Estimates, from a fitted model

Columns: ML-estimated Debye temperature θ_D [K]; ML-estimated modulus of compression [GPa]; ML-estimated formation enthalpy per atom [eV/atom]; ML-estimated volume per atom [Å³ per atom]; ML-estimated heat conductivity [W m⁻¹ K⁻¹]
Co0.6Ca0.4F2: 430 80 -3.05 12.7 2.96
CsTe8: 130 15.0 -0.21 38 0.68
RbRu2O6: 310 91 -1.17 14.7 3.51
Ta4Te16Pt3: 160 42.6 -0.36 27 7.2
LaVAsO: 310 94 -2.16 17.7 4.40
Zr0.9Sn0.1O0.935: 480 185 -2.83 13.4 6.1
PrRh0.2Ru1.8Si2: 350 124 -0.88 17.1 24.5
YBRe2Si: 360 194 -0.53 15.4 14.3